These calculated values have been blurred a little, so none is exact.

At the approximate r²SCAN+rVV10 with HSE06 band edges level, the valence band offset ΔE_v (positive if lower in the substrate) for a film of Pn-3m Ag2O(100) on Ibam SiS2(110) is 1.82 eV.
In the approximate hybrid DFT (HSE06) description of Si migration by the vacancy mechanism in ZnS (F-43m, zinc-blende, on Zn's site, paired with a vacancy of Zn, charge 0), the energy barrier for three-dimensional migration is about 2.1 eV.
The upper-bound migration barrier for 3D percolation for S_i diffusion in YF3 (No. 62, orthorhombic, +2 charge state), according to approximate DFT (r2SCAN), is about 1.44 eV.
At the approximate DFT (r2SCAN) level, the impurity segregation energy (interface minus bulk In0.5Ga0.5P) for the In0.5Al0.5P/In0.5Ga0.5P(001) heterostructure with an interfacial P atom replaced by As (0.78×10¹⁴ per cm²) is about -0.05 eV.
Going by approximate DFT (r2SCAN), the binding energy of the solute-vacancy pair (positive when bound) for Nb migration by the vacancy mechanism in Ti (P63/mmc, hcp, on Ti's site, paired with a vacancy of Ti) should be about 0.08 eV.
Density functional theory with approximate hybrid DFT (HSE06) puts the transition level (+3/+5) above E_v for a Ti–N defect pair (Ti_Hf–N_O) in m-HfO2 (remark: the host may rearrange around N_O–Ti_Hf(+5)) at 0.94 eV.
In approximate hybrid DFT (HSE06), the substitutional impurity energy in the second atomic plane of silicon, referenced to the principal interface site associated with As replacing Ge or Si at the interface between Si0.5Ge0.5 and the Si(110) substrate (1.19×10¹⁴ per cm²) (remark: the alloy is an ordered stand-in) is 0.01 eV.
Approximate hybrid DFT (HSE06) | a Ga–C defect pair (Ga_Si–C_O) in α-quartz SiO2 (No. 154) (remark: C_O–Ga_Si(+3) can rearrange into a lower defect; C_O–Ga_Si(+3) may not be converged; C_O–Ga_Si can rearrange into a lower defect; the host may rearrange around C_O–Ga_Si(+3)) | binding energy of the complex (positive means attraction) for C_O (q = +2) + Ga_Si (q = +1) → (C_O-Ga_Si) (q = +3) | about 6.2 eV
At the approximate DFT (r2SCAN) level, the E(As site, 7th In0.5Ga0.5As atomic layer) − E(main interface site) for the In0.5Al0.5As/In0.5Ga0.5As(001) heterostructure with an interfacial As atom replaced by N (1.44×10¹⁴ per cm²) is about 0.69 eV.
For reference, the approximate DFT (r2SCAN) strongest segregation energy for lead in cobalt at 500 K is about -1.32 eV.
Entry for a vacancy–N defect pair (v_O–N_O) in tetragonal GeO2: approximate hybrid DFT (HSE06) metastable acceptor level (-1/0) above E_v = about 2.2 eV.
The approximate r²SCAN+rVV10 data give the unrelaxed interfacial cleavage energy for a NiSi2(111) contact to 1L-WSe2 as 0.73 J/m².
The ΔΦ_Bn for substitutional Se on Si site 8 (8 Ti and 1 Si neighbors) in the film of the amorphous Ti0.50Si0.50/Si contact (sample 7), according to approximate r²SCAN (VASP, relaxed, force limit: 0.01), is -0.04 eV.
Checked the approximate r²SCAN (VASP, unrelaxed) ΔΦ_Bn for arsenic replacing silicon at site 3 (surrounded by 4 Ti and 2 Si) in atomic plane 1 of sample 14 of an amorphous Ti0.50Si0.50 contact on silicon and got 0.0 eV.
Approximate DFT (r2SCAN) | Hf_i diffusion in BN (No. 194, hexagonal, +2 charge state, unpaired electrons: 2) | (0 0 1) in-plane migration barrier | about 0.77 eV
With the approximate DFT (r2SCAN) functional, the energy change on moving the impurity from bulk silicon to the interface for Te replacing Ge or Si at the interface between Si0.5Ge0.5 and the Si(001) substrate (1.69×10¹⁴ per cm²) (remark: the alloy is an ordered stand-in) works out to -0.06 eV.
We consider Sb for Si in plane 4 (site 3, with 4 Si as neighbours) at a contact of amorphous Ti0.50Si0.50 on Si, sample 7, for which the approximate r²SCAN (VASP, relaxed) ΔΦ_Bn is -0.6 eV.
